Throughout this document, values are a machine-learned model's estimates of what the named functional would produce, not calculations or measurements. Some random noise has been added.

As for a complex of interstitial Ta and an interstitial N atom at nearest-neighbour separation in SiGe, ordered as zinc blende (the real alloy is random) (remark: all defects neutral), the binding energy with ML-estimated HSE06 comes out at 2.3 eV.
Entry for Fe at an interstitial site trapped by a single Si2V defect in germanium: ML-estimated HSE06 attachment energy (one extra neutral interstitial joining a neutral cluster, positive if bound) = 4.1 eV.
According to ML-estimated HSE06, the cluster binding energy (isolated neutral vacancy and dopants minus the neutral cluster) for a dopant-vacancy complex of composition CSV in Si equals 3.5 eV.
If ML-estimated HSE06 is used for a complex of one Ni atom in place of a host Si atom and a substitutional Ti atom at nearest-neighbour separation in silicon, the resulting pair binding strength (energy by which the neutral pair lies below its separate neutral constituents) is about 1.53 eV.
For the association energy (energy released on pairing, with all species neutral) for the 1NN complex of H at an interstitial site with one Cr atom in an interstitial position in Ge (Fd-3m), the ML-estimated HSE06 value is 1.79 eV.
Estimated pair binding strength (energy by which the neutral pair lies below its separate neutral constituents) for a single Na interstitial in the first coordination shell of an extra Zr atom between lattice sites in Si (Fd-3m) (ML-estimated HSE06): about 1.2 eV.
The ML-estimated HSE06 functional places the pairwise binding energy for the C-on-Ge substitution with an interstitial Mo atom as its nearest neighbour in Ge (remark: all defects neutral) at 1.2 eV.
Q: What is the ML-estimated HSE06 defect-pair binding energy for substitutional Au on the Si site with an extra Co atom between lattice sites as its nearest neighbour in silicon (remark: all defects neutral)? A: 1.65 eV.
ML-estimated HSE06 puts the interstitial trapping energy (energy before capture minus energy after, neutral charge states throughout) for one Ta atom in an interstitial position held at the dopant-decorated vacancy ZnV in Si at 2.7 eV.
ML-estimated HSE06 predicts the defect-pair binding energy for Au occupying one Si site adjacent to one Y atom in place of a host Si atom in SiGe, ordered as zinc blende (the real alloy is random) (remark: all defects neutral) to be about 0.7 eV.
With exchange and correlation described by ML-estimated HSE06, the pair stabilization energy (energy saved by combining two neutral defects into a neutral complex) for the S_i defect as a nearest neighbour of one Au atom in an interstitial position in Ge is 0.9 eV.
The ML-estimated HSE06 prediction for the interstitial trapping energy of one Ta atom in an interstitial position held at the vacancy-dopant cluster TeV in Si (Fd-3m) (remark: all defects neutral) is 3.19 eV.
What does ML-estimated HSE06 give for the capture energy (drop in energy on adding one neutral interstitial to the neutral cluster) of the Cr_i defect added to a vacancy with three As on neighbouring lattice sites in silicon? 1.8 eV.
Q: What is the ML-estimated HSE06 pair stabilization energy (energy saved by combining two neutral defects into a neutral complex) for SiGe with Re substituting for Si sitting right next to one Zn atom in place of a host Si atom? A: 0.50 eV.
For the pair stabilization energy (energy saved by combining two neutral defects into a neutral complex) for a pair of adjacent defects in SiGe comprising Zr occupying one Si site and Cd on the Si sublattice, the ML-estimated HSE06 value is 0.4 eV.
This section concerns the defect in Ge made by adding Pd at an interstitial site to a vacancy with three Te on neighbouring lattice sites (remark: all defects neutral), whose binding energy of the added interstitial in ML-estimated HSE06 is about 1.2 eV.
